Estimates, from a fitted model

Table. ML-estimated volume per atom [Å³ per atom].
CuUKSe$_{3}$ (Cmcm), 26.3
Pa$_{2}$SeF$_{14}$, 15.62
Hg$_{3}$UK$_{2}$S$_{6}$, 26.4
U2Ga8Fe, 18.20
Pu$_{2}$La, 27.7
USeF, 19.17
UCo3Si2, 13.51
URb$_{2}$Cl$_{6}$, 31.1
NpCaCl$_{7}$, 28.1
UK$_{2}$SiO$_{6}$, 15.72
UKF$_{6}$, 16.69
InUGe$_{4}$ (F-43m), 20.4
InPu, 25.7
PoF2, 17.29
NdPu4S3, 23.7
Cl$_{2}$NpS$_{2}$, 25.3